Estimates for ideal, clean interfaces

Q: What does ML-r²SCAN+rVV10 give for Pm-3m YAg(100) on I4/mmm MoSi2(001)?
A: The ideal work of separation is 3.7 J m⁻².

Task: estimate the ML-r²SCAN+rVV10 result for Td-TaIrTe₄(001) on top of tetragonal Bi₂O₂Se(101) (remark: this method failed a lab check: work of separation).
Answer: ideal work of separation 0.4 J m⁻²